{"compound": "scheelite-type zirconium germanate (001) grown on monoclinic HgCdO2(100)", "method": "ML-r²SCAN+rVV10", "remark": "this method failed a lab check", "work of separation [J/m²]": 0.87}
{"compound": "tetragonal Rb2HgO2(001) grown on tetragonal tin dioxide (100)", "method": "ML-r²SCAN+rVV10", "remark": "this method failed a lab check", "work of separation [J/m²]": 0.40}